# Neural-network predictions (not calculations)

Pa-3 PtAs2(110) on Fd-3m Ge(111), fit 3
functional: ML-r2SCAN+rVV10 with HSE06 band edges
valence band offset ΔEv (positive if lower in Ge): -0.52 eV